Estimates only: a machine-learned model predicted what each named method would give, and no value below is a calculation or measurement. Some random noise has been added.

In ML-predicted HSE06, the interstitial binding energy (relative to the existing neutral cluster and a distant neutral interstitial, positive if bound) associated with the complex formed when a single Hf interstitial joins a vacant site bordered by two Ge in substitutional positions in Si (Fd-3m) is 3.37 eV.
The entry for SiGe, ordered as zinc blende (the real alloy is random) containing one Sb atom in place of a host Ge atom and In on the Ge sublattice as nearest neighbours records the ML-predicted HSE06 binding energy (separated minus paired, all defects neutral) as 1.5 eV.
What does ML-predicted HSE06 give for the binding energy (neutral pair relative to its separate neutral parts, positive if bound) of Pd substituting for Ge and the F_Si substitutional defect on neighbouring sites in SiGe? 2.1 eV.
This section concerns SiGe, ordered as zinc blende (the real alloy is random) containing the H interstitial and the Ru interstitial as nearest neighbours, whose neutral-state binding energy in ML-predicted HSE06 is 1.3 eV.
The predicted defect-pair binding energy for interstitial Co captured by the Si monovacancy in Si (Fd-3m) (remark: all defects neutral), using ML-predicted HSE06, is about 3.4 eV.
Next is the vacancy-centred BiSn3V cluster in Ge (Fd-3m) (remark: all defects neutral), where ML-predicted HSE06 puts the total cluster binding energy at 3.5 eV.
The short answer is that the ML-predicted HSE06 sequential binding energy (energy with which the preformed neutral cluster holds one further neutral interstitial) for a dopant-vacancy complex of composition Mg3V in germanium with the Cr interstitial attached is 2.23 eV.
Density functional theory with ML-predicted HSE06 puts the pairwise binding energy for Si (Fd-3m) with B substituting for Si sitting right next to Pt at an interstitial site (remark: all defects neutral) at 1.3 eV.
In ML-predicted HSE06, the pairwise binding energy associated with a complex of one Pd atom in an interstitial position and an extra Pd atom between lattice sites at nearest-neighbour separation in Si (remark: all defects neutral) is 1.0 eV.
The ML-predicted HSE06 stepwise interstitial binding energy for an interstitial Ru atom added to the P2V complex in germanium (remark: all defects neutral) is 4.0 eV.
For the defect-pair binding energy of substitutional Te on the Si site and substitutional Sc on the Si site in adjacent positions in the Si lattice (remark: all defects neutral), ML-predicted HSE06 yields 2.7 eV.
In this work, the neutral-state binding energy for a complex of the Zr_i defect and the Li_i defect at nearest-neighbour separation in Si at the ML-predicted HSE06 level is about 0.9 eV.
Turning to the vacancy-centred BeAs2V cluster in Si, the ML-predicted HSE06 cluster binding energy (isolated neutral vacancy and dopants minus the neutral cluster) amounts to 5.13 eV.
The complex binding energy (sum of the two neutral formation energies minus that of the neutral pair) obtained with ML-predicted HSE06 for Na substituting for Ge and one Sn atom in place of a host Si atom in adjacent positions in the SiGe, ordered as zinc blende (the real alloy is random) lattice is 1.1 eV.
With ML-predicted HSE06, the sequential binding energy (energy with which the preformed neutral cluster holds one further neutral interstitial) for the complex formed when the S interstitial joins the Sn2V cluster in germanium is 2.38 eV.
For reference, the ML-predicted HSE06 binding energy (cost of moving the two defects far apart, all species neutral) for the nearest-neighbour pair of interstitial W and one S atom in place of a host Ge atom in germanium is 1.7 eV.
